Y₂ZnSnGe (space group P3̄m1, no. 164) was studied in ML-HSE06, where its predicted band gap equals 0.00 eV.
Within ML-HSE06 + spin-orbit coupling, the GaAs₁₋ₓPₓ (x = 0.1875)/InₓGa₁₋ₓAs (x = 0.3125) heterojunction grown on Al₀.₈₁₂₅Ga₀.₁₈₇₅As(001) (remark: this method failed a lab check) is found to have an electron barrier from the first layer into the second of -0.40 eV.
Within ML-r2SCAN+U, Ba6Sc3Ti4W9O43 (space group P-3m1) is found to have a predicted band gap of 0.00 eV.
Within ML-r2SCAN+rVV10 with HSE06 band edges, 1L-SnO on a Ca₂N electrode (remark: this method failed a lab check) is found to have an electron barrier of 1.60 eV.
CsTl3Ge7S3 (space group P21) was studied in ML-HSE06, where its predicted band gap equals 1.07 eV.
the Si₁₋ₓGeₓ (x = 0.59375)/Ge₁₋ₓSnₓ (x = 0.125) heterojunction grown on Si₀.₉₆₈₇₅Sn₀.₀₃₁₂₅(001) was studied in ML-HSE06 + spin-orbit coupling (remark: this method failed a lab check), where its electron barrier from the first layer into the second equals 0.04 eV.
Within ML-r2SCAN+rVV10 with HSE06 band edges, Pb(001) deposited on Al₂SiO₅(001) is found to have an electron barrier of 3.33 eV.
WGe₂ on top of AlGaN₂(101̄0) was studied in ML-r2SCAN with HSE06 band edges (remark: this method failed a lab check), where its electron barrier equals 1.56 eV.
SbP₅O₁₅ (space group P3, no. 143) was studied in ML-r2SCAN, where its mean electron mass equals 1.08 m_e.
Hf₀.₆₃Al₀.₂₆Nb₀.₁₁O₁.₉₃ glass was studied in ML-r2SCAN with HSE06's shift (remark: a learned potential made the glass; this method failed a lab check), where its predicted Tauc gap equals 4.46 eV.
Within ML-r2SCAN+rVV10, the interchange of one Cd atom and one Cu atom in CdIn₅Cu₂SiAgS₂ (space group C2/m, no. 12) (charge: 0) is found to have an energy to exchange two nearby atoms of 0.61 eV.
The (100) surface plane of W₆TaRh₅ (space group P4̄m2, no. 115) was studied in ML-r2SCAN, where its work function equals 4.63 eV.
Within ML-r2SCAN+rVV10 with HSE06 band edges, a film of ScAs(100) [Fm3̄m] on Te₃SeO₈(001) [P1̄] (remark: this method failed a lab check) is found to have an electron barrier of 0.71 eV.
the InₓGa₁₋ₓAs (x = 0.625)/AlₓGa₁₋ₓSb (x = 0.4375) heterojunction grown on InP(110) was studied in ML-HSE06 + spin-orbit coupling (remark: this method failed a lab check), where its electron barrier from the first layer into the second equals 0.81 eV.
Antisite In on the Al sublattice in InAl₂N₃ (space group Cc, no. 9) (in the growth that favours it most) was studied in ML-r2SCAN+rVV10 with HSE06 band edges (remark: further charges may be stable), where its formation energy with Fermi level in mid gap equals 0.66 eV.
Y₈Ta₃NbO₄ (space group Pm3̄m, no. 221) was studied in ML-r2SCAN+rVV10, where its predicted band gap equals 0.00 eV.
Within ML-r2SCAN+rVV10 with HSE06 band edges, Fm-3m NaCl(100) on Cm AlGa3N4(010) [wurtzite (11-20)] is found to have a valence offset (film less substrate) of -2.52 eV.
A Cl-on-O substitution in Y₄GeO₈ (space group Pnma, no. 62) was studied in ML-r2SCAN with HSE06 band edges (remark: further charges may be stable), where its transition level above valence band (+1/0) equals 4.03 eV.
Within ML-r2SCAN, MnSe (space group Fm3̄m, no. 225) is found to have a mean linear thermal expansion at 300 K of 16.2 ppm/K.
AgAsSe₃F₆ (space group C2/m, no. 12) was studied in ML-r2SCAN+rVV10 (remark: without LO-TO splitting), where its top optical phonon equals 674 cm-1.
bilayer Ni2BiTe2 was studied in ML-r2SCAN+rVV10 (remark: this method failed a lab check), where its work of separation equals 0.443 J/m².
The (101̄) surface plane of Cs₂YGaCl₆ (space group P2₁/c, no. 14) (from the bulk band edges) was studied in ML-r2SCAN+rVV10, where its ionization energy equals 5.91 eV.
Cs₃TaO₄ (space group Pmmn, no. 59) was studied in ML-r2SCAN, quasi-harmonic to first order, where its mean linear thermal expansion at 300 K by r2SCAN equals 21.3 10⁻⁶/K.
Zr₀.₆₆W₀.₃₄O₂.₃₄ glass was studied in ML-r2SCAN (remark: a learned potential made the glass), where its static dielectric constant equals 17.7.
Al5Tc2Bi3Te5O30 (space group P21/c) was studied in ML-r2SCAN, where its shear modulus equals 76 GPa.
In₂₄MoAs₇Te₂₄ (space group Cm, no. 8) was studied in ML-r2SCAN+rVV10, where its mean electron mass equals 0.220 m_e.
TiHg₂ (space group P3̄m1, no. 164) was studied in ML-r2SCAN, where its energy of formation equals -0.02 eV/atom.
Within ML-r2SCAN, the a-SiO₂/ZnTi interface (remark: a learned potential made the glass; this method failed a lab check) is found to have an effective work function of 3.96 eV.
Within ML-r2SCAN+rVV10 with HSE06 band edges, a film of YSi₂(001) [I4₁/amd] on Sr₂NBr(0001) [R3̄m] (remark: this method failed a lab check) is found to have an electron barrier of 1.48 eV.
Cu(111) on LaGaO3(010) (orthorhombic perovskite structure) was studied in ML-r2SCAN+rVV10 with HSE06 band edges, where its electron barrier equals 2.94 eV.
The interchange of one Cu atom and one Ag atom in Mg₅CuAg₃ (space group P6₃/mcm, no. 193) (charge: 0) was studied in ML-r2SCAN, where its energy to exchange two nearby atoms equals 0.02 eV.
Within ML-r2SCAN+rVV10, Pt(110) [Fm3̄m]/GeSe(100) [Pnma] (remark: this method failed a lab check) is found to have a work of separation of 2.48 J/m².